Surrogate-model predictions

quartz-type GeO2, Cd atom at an interstitial site carrying total charge +2 by ML-HSE06 -> diffusion barrier 0.31 eV
alpha-GaN, interstitial Cl next to interstitial Li by estimated HSE06 -> complex binding energy for total charge +2 -0.06 eV
diamond-cubic Ge, As on Ge's site next to Ca on Ge's site by ML-HSE06 (remark: shallow levels aren't counted) -> transition level above valence band (+1/-1) 0.1 eV
m-HfO2, B on Hf's site next to Lu on Hf's site by ML-predicted HSE06 (remark: shallow levels aren't counted) -> energy of the 0/-2 transition below the conduction band bottom 4.33 eV
wurtzite AlN, complex of the Zr_Al substitutional defect and one Ta atom in place of a host Al atom at nearest-neighbour separation by ML-predicted HSE06 -> complex binding energy for total charge 0 1.24 eV
HfZrO4 (Pc), nearest-neighbour configuration of interstitial Cu and a single Fe interstitial, an ordered alloy by ML-estimated HSE06 (remark: shallow levels aren't counted) -> transition level above valence band (+2/+1) 3.36 eV
4H-SiC (P63mc), 1NN complex of Mo occupying one Si site with the B_C substitutional defect by ML-HSE06 -> binding energy (positive if they attract) (B_C(-1) + Mo_Si(+2) → B_C–Mo_Si(+1)) 1.85 eV
ZnTe, diffusing Zr interstitials carrying total charge +1, zinc-blende by ML-predicted r2SCAN -> diffusion barrier 1.56 eV
monoclinic ZrO2 (P21/c), nearest-neighbour configuration of substitutional W on the Zr site and the Si-on-Zr substitution by estimated HSE06 -> binding energy (positive if they attract) (Si_Zr(-1) + W_Zr(-1) → Si_Zr–W_Zr(-2)) 0.1 eV
rutile TiO2 (P42/mnm), nearest-neighbour configuration of Y occupying one Ti site and substitutional Ga on the Ti site by ML-HSE06 (remark: shallow levels aren't counted) -> +1/0 level, VBM-referenced 0.32 eV
zircon, ZrSiO4, nearest-neighbour pair of the Mg-on-Si substitution and the Ni_Zr substitutional defect by surrogate HSE06 -> pair binding energy (Mg_Si(-2) + Ni_Zr(-1) → Mg_Si–Ni_Zr(-3)) 0 eV
rock-salt MgO, Mn atom occupying a Mg site next to Na in place of one Mg atom by surrogate HSE06 -> equilibrium binding energy at the valence band's top 0.99 eV
rutile SnO2, Li replacing a Sn atom next to Na replacing a Sn atom by estimated HSE06 (remark: shallow levels aren't counted) -> +1/0 level relative to the VBM 0.41 eV
zinc-blende GaAs (F-43m), Cu_Ga-Ta_Ga complex by ML-HSE06 (remark: shallow levels aren't counted) -> transition level below conduction band (0/-1) 0.24 eV
zircon-type HfSiO4, nearest-neighbour configuration of one Ge atom in place of a host Si atom and Zn at a site normally held by Hf by ML-predicted HSE06 -> pair binding energy (Ge_Si(0) + Zn_Hf(0) → Ge_Si–Zn_Hf(0)) 0.3 eV
CoSi2 (Fm-3m), Ba substituting Si and migrating via a Si vacancy, fluorite-type by estimated r2SCAN -> kinetic barrier to long-range diffusion 2.6 eV
LaAlO3, W interstitial with charge +6, rhombohedral by estimated r2SCAN -> long-range migration barrier 3.41 eV
CaF2 (Fm-3m), H interstitial and one Be atom in an interstitial position side by side by ML-estimated HSE06 -> complex binding energy with E_F at the conduction band's bottom 0.17 eV
β-Si3N4, P on the Si sublattice in the first coordination shell of Li at an interstitial site by ML-predicted HSE06 -> binding energy with the Fermi level at mid-gap -0.55 eV
c-Si, one Au atom in place of a host Si atom in the first coordination shell of the O-on-Si substitution by ML-predicted HSE06 (remark: shallow levels aren't counted) -> transition level below conduction band (0/-1) 0.35 eV
MoS2 (P63/mmc), P_int(+1), bulk 2H by estimated HSE06 -> migration barrier 1.11 eV
crystalline InGaZnO4, with Ga and Zn ordered in rows, N on O's site next to Nb on Ga's site by surrogate HSE06 -> binding energy associated with N_O(0) + Nb_Ga(+2) → N_O–Nb_Ga(+2) -0.16 eV
cubic Y2O3 (Ia-3), Te-on-O substitution immediately neighbouring one N atom in place of a host O atom by ML-HSE06 -> fixed-charge binding energy for N_O(0) + Te_O(+1) → N_O–Te_O(+1) 1.68 eV
zinc-blende GaP, nearest-neighbor pair of a zirconium atom occupying a gallium site and indium on the gallium site by estimated HSE06 (remark: shallow levels aren't counted) -> transition level for +1/0 relative to the VBM 1.82 eV